Estimates, from a fitted model

For each compound: ML-estimated Young's modulus [GPa]; ML-estimated formation enthalpy [eV atom⁻¹]; ML-estimated volume per atom [Å³/atom]; ML-estimated Debye temperature θ_D [kelvins]; ML-estimated thermal conductivity [W/(m K)]
Zr$_3$Ti$_2$N$_3$O$_2$, 320 -2.32 11.45 574 14.7
Co$_{1.5}$Pd$_{2.5}$, 186 -0.04 13.50 341 80
EuLu3CO8, 167 -3.38 12.44 368 3.33
Cs$_{2.4}$Rb$_{0.6}$As$_{11}$, 19.6 -0.29 34.1 139 0.75
HfZr$_4$HC$_4$, 337 -1.01 12.87 588 32.5
Ag$_2$O$_{0.95}$Se$_{0.05}$, 24.4 -0.18 17.11 140 1.56
VNiGe, 192 -0.38 12.97 419 5.4
Nb$_4$GaN$_3$, 322 -1.03 12.24 499 15.3
YbCo (space group #221), 75 -0.16 18.73 203 19.4
NGd3O4, 169 -3.20 14.29 377 2.77
HoPtSi$_4$, 178 -0.66 17.01 400 18.5
Sr$_{0.05}$Mg$_{0.95}$O, 275 -3.10 9.75 847 13.5
BaCaEu$_2$Fe$_3$As$_6$, 82 -0.88 22.7 248 1.37
Pt2.6O1.4 (space group Fm-3m), 123 -0.11 13.55 222 32.5
Ba$_{0.9}$Sr$_{0.1}$ZnSbF, 51 -1.92 23.9 224 1.36
B$_6$ClH$_8$O$_3$, 22.2 -0.82 10.36 348 2.54